Learned estimates of DFT results for known or invented materials:

With ML-r2SCAN, we obtain for tetragonal Sr₂MgIr₃Pb₄ (#115) a (ρλ)_max (worst transport axis) of 40.7 ×10⁻¹⁶ Ω m².